Surrogate-model predictions

[estimated r2SCAN+rVV10] trigonal Mg3Sb2(10-11) on a cubic ZnTe(100) substrate: work per unit area to separate the interface into two free surfaces = 0.59 J/m2
[estimated r2SCAN+rVV10] cubic PrMg(100) on an orthorhombic V6Si5(010) substrate: work per unit area to separate the interface into two free surfaces = 2.96 J/m2
[estimated r2SCAN+rVV10] Fm-3m PtSn2(111) on R32 Ni3S2(01-12): work per unit area to separate the interface into two free surfaces = 1.99 J/m2
[estimated r2SCAN+rVV10] cubic Rb2O(100) on a hexagonal MoSe2(0001) substrate: work per unit area to separate the interface into two free surfaces = 0.35 J/m2